Compound & Symmetry & System & Method & Remark & Result \\
\hline
Bi2CrPaO6 & P1 & - & ML-r2SCAN+U & without LO-TO splitting & highest zone-center phonon frequency 658 cm⁻¹ \\
Mn3Ni7Ir3Rh7 & Pmmm & (010) surface & ML-r2SCAN & - & work function 4.74 eV \\